# Machine-learning estimates (not first-principles results)

When ScMgPd2Ga2 (10-13) (space group P-3m1) is calculated with ML-r²SCAN, the surface energy is 1.26 J/m2.
We ran ML-r2SCAN+rVV10 on Ta and S on each other's sites in BaTaTiS4 (space group I4/mcm) (charge: 0) and found that its energy to exchange two nearby atoms is 6.08 eV.
When amorphous In25Te64Se11 is calculated with ML-r2SCAN with HSE06's shift (remark: a learned potential made the glass; this method failed a lab check), the predicted Tauc gap is 0.79 eV.
When Ba2Ti6AlTlPt4 (space group P4/mmm) is calculated with ML-r²SCAN, the predicted band gap is 0.00 eV.
When C7NBrF4 (space group Pna21) is calculated with ML-r2SCAN+rVV10, the predicted band gap is 3.12 eV.
When Rb7Na2Mo7PtBr7O45 (space group C2/c) is calculated with ML-r²SCAN, the shear modulus is 12.9 GPa.
When v_V migration in LiVSi2O6 (space group Cmce) (ion charge: 2, path: the easiest) is calculated with ML-r2SCAN+U on a learned potential's paths, the migration barrier is 2.32 eV.
We ran ML-r²SCAN on TbGaO3 (space group C2/c) and found that its shear modulus is 58 GPa.
When Cs2KScP2 (space group Ibam) (at 300 kelvin) is calculated with ML-r2SCAN+rVV10, the isotopically pure lattice thermal conductivity is 1.20 W/(m K).
We ran ML-r²SCAN on AgGaS2 (space group I-42d) and found that its electronic permittivity is 6.26.
When amorphous As11Ge10Sb7Te72 is calculated with an ML model of a learned potential, the density is 5.58 g/cm³.
When NaLiGe2N2 (100) (space group Pmc21) is calculated with ML-r2SCAN+rVV10, the ionization energy is 3.37 eV.
When La4Zn3In (space group R-3m) is calculated with ML-r²SCAN, the plasma frequency is 3.20 eV.
We ran ML-r²SCAN on Nb6Cu9Ir4C9S8 (space group Cm) and found that its plasma frequency is 2.09 eV.
When TlGaF4 (space group I4/mcm) is calculated with ML-HSE06, the electronic permittivity is 2.71.
When a H interstitial in ZnV2O6 (space group C2/m) is calculated with ML-HSE06 (remark: further charges may be stable), the transition level above valence band (+1/0) is 2.18 eV.
When amorphous boron gallium oxide (Ga/(B+Ga) = 0.07) is calculated with ML-r2SCAN+rVV10 (remark: a learned potential made the glass), the Young's modulus is 34.6 GPa.
We ran ML-r²SCAN on Ca2P6O17 (space group R-3m) and found that its mean lattice thermal conductivity with one isotope of each element at 300 K by the Boltzmann equation in r2SCAN is 1.57 W/(m K).
When Fe–Co–Mo–B amorphous alloy (51 at.% Fe, 14 at.% Co, 13 at.% Mo and 22 at.% B) is calculated with ML-r²SCAN (remark: a learned potential made the glass), the formation energy is 0.05 eV/atom.
When the amorphous HfSiO4/crystalline Mo3TiC4 interface, interfacial oxygen 4.5 nm⁻² is calculated with ML-r²SCAN (remark: a learned potential made the glass; this method failed a lab check), the effective work function is 4.46 eV.
When a Na interstitial in ZnSi3C2N2 (space group P-4m2) is calculated with an ML model of the study of a defect (r2SCAN, against HSE06's band edges) (remark: further charges may be stable), the defect's formation energy in mid-gap, under the growth that favours it is 5.41 eV.
When amorphous La40P27Ta18Ba15 oxide is calculated with ML-r2SCAN+rVV10 (remark: a learned potential made the glass), the formation energy is -3.30 eV/atom.
When Al4Zr3O12 (space group C2/m) (temperature: 300) is calculated with ML-r²SCAN, the mean lattice thermal conductivity with one isotope of each element at 300 K by the Boltzmann equation in r2SCAN is 10.0 W/(m K).
When NdHo3TeAs2Se3 (110) (space group P4/mmm) is calculated with an ML model of the study of adsorption in HSE06 (starting from r2SCAN's structures), the adsorption energy of H by HSE06 is 0.04 eV.